Q: What does ML-r2SCAN with hybrid band edges give for amorphous La0.7Ta0.3O1.8 on monolayer WS2 (remark: a learned potential made the glass; this method failed a lab check)?
A: The CBO (La0.7Ta0.3O1.8 relative to WS2) is 3.05 eV.

Task: estimate the ML-r²SCAN result for a-Fe–Zr–B (64 at.% Fe, 16 at.% Zr and 20 at.% B) (remark: a learned potential made the glass).
Answer: density 7.14 g/cm3